Rough figures, taken from calculations and perturbed at random

| compound | space group | system | theory | remark | result |
|---|---|---|---|---|---|
| quartz-type GeO2 | - | Al occupying one Ge site and the Al_Ge substitutional defect side by side | approximate HSE06 | the host may rearrange around Al_Ge–Al_Ge(+1); a lower state of Al_Ge–Al_Ge(+1) may be missing | transition level above valence band (+1/-1) 1.86 eV |
| HfZrO4 | Pc | single Si atom replacing Hf and the V_O defect on neighbouring sites, an ordered alloy | approximate HSE06 | - | defect-pair binding energy for Si_Hf(0) + v_O(0) → Si_Hf–v_O(0) 0.48 eV |
| crystalline InGaZnO4, with Ga and Zn ordered in rows | - | complex of Ga substituting for Zn and N at an O site | approximate HSE06 | - | energy lowering upon pairing, Ga_Zn(+1) + N_O(0) → Ga_Zn–N_O(+1) -0.33 eV |
| zinc-blende GaAs | - | 1NN complex of one S atom in place of a host As atom with substitutional In on the Ga site | approximate HSE06 | - | binding energy in the neutral charge state 0.39 eV |